Estimates only: a machine-learned model predicted what each named method would give, and no value below is a calculation or measurement. Some random noise has been added.

We report the ML-estimated DFT-HSE06 pairing energy for neutral pair from neutral constituents (isolated defects minus complex) for the Nb_i-Ti_i associate in quartz-type germanium dioxide as 0.7 eV.
Using ML-estimated DFT-r2SCAN, we find that the relaxed separation work for a layer of Cd(0001) on a substrate of Ti<sub>2</sub>N(110) (anti-rutile structure) with S at a coverage of 0.43 ML sandwiched between them (remark: not checked against measurements) is about 0.9 J/m^2.
What does ML-estimated DFT-r2SCAN give for the work of adhesion (energy per area to part the interface into relaxed surfaces, leaving the impurity where the energy is lower) of W(110) on CaO(110) (rock salt structure) with 6.2 atoms of Mn per square nanometre between them (remark: not checked against measurements)? about 3.1 J/m^2.
Here the interface segregation energy (lowest-energy interface site minus semiconductor bulk site) for the AuSn (relaxed from COD 1510301)/Si(100) interface with one Zr atom in an interstitial position (remark: an idealized interface) is given by ML-estimated DFT-r2SCAN as about -2.5 eV.
The ML-estimated DFT-HSE06 result for the complex binding energy (positive means attraction) for neutral defects of Cu replacing Si neighboring Ta replacing Ge (CuSi–TaGe) in zincblende Si0.5Ge0.5 (ordered mixed crystal) is 2.2 eV.
